Estimates for ideal, clean interfaces

Formula	Method	Remark	Interfacial work of separation [J m-2]
Zr$_{2}$N$_{2}$S(0001) (P6$_{3}$/mmc) covered by 4H SiC(0001)A	ML-predicted r2SCAN+rVV10	-	4.09
CdTe(100) (F$\bar{4}$3m) covered by CoPt(001) (P4/mmm)	ML-predicted r2SCAN+rVV10	this method failed a lab check: work of separation	2.03
W$_{2}$B(001) (I4/mcm) covered by HfIr$_{3}$(100) (Pm$\bar{3}$m)	ML-predicted r2SCAN+rVV10	-	7.44
film of Pb(111) on ZnO(11$\bar{2}$0) (wurtzite structure)	ML-predicted r2SCAN+rVV10	this method failed a lab check: a work of adhesion's change between two substrates	0.73